Machine-learning estimates, not calculations

Task: estimate the surrogate HSE06 result for the Ca_Al-Nb_Al pair in α-Al2O3 [R-3c].
Answer: binding energy (attraction positive) for Ca_Al(+1) + Nb_Al(+2) → Ca_Al–Nb_Al(+3) -0.14 eV

Q: What does ML-estimated HSE06 give for the Lu_Hf-Zr_Hf pair in ferroelectric orthorhombic HfO2 (remark: shallow levels aren't counted)?
A: The 0/-1 level, VBM-referenced is 0.56 eV.

Task: estimate the surrogate HSE06 result for the Sc_Si-N_i complex in 4H-SiC (remark: shallow levels aren't counted).
Answer: position of the +1/0 level above the VBM 0.62 eV